Surrogate-model predictions

Task: estimate the surrogate r²SCAN+rVV10 result for Zr3Te (100) [I-4] deposited on YPt2 (110) [Fd-3m].
Answer: work of separation 3.24 J/m²

Task: estimate the surrogate r²SCAN+rVV10 result for TiAl (110) [P4/mmm] deposited on AlInN2 (110) [Pmc2_1] [wurtzite (10-10)] (remark: this method failed a lab check: work of separation).
Answer: work of separation 2.46 J/m²

Q: What does surrogate r²SCAN+rVV10 give for AgAlSe2 (101) [I-42d] deposited on SnF3 (100) [Fm-3m]?
A: The work of separation is 0.57 J/m².

Q: What does surrogate r²SCAN+rVV10 give for OsSb2 (110) [Pnnm] deposited on PbI2 (0001) [P6_3mc]?
A: The work of separation is 0.25 J/m².